Estimated by a model fitted to DFT

Q: What does ML-predicted r2SCAN+rVV10 give for Cmcm NiB(010) on Pm-3m ScPt(110)?
A: The ideal work of separation is 2.78 J m-2.